Machine-learning estimates, not calculations

Task: estimate the ML-estimated HSE06 result for the (Ag_{Hf}–Zr_{Hf}) defect complex in o-HfO2 (space group Pca21).
Answer: association energy (energy released on pairing) for Fermi level at the host's own trapped hole's level 0.05 eV